Neural-network predictions for known or invented materials.

cubic TiW (110) [bcc (110)]/fcc Au (111) stack by ML-r2SCAN+rVV10 (remark: this method failed a lab check) → work of interfacial separation 3.94 J m-2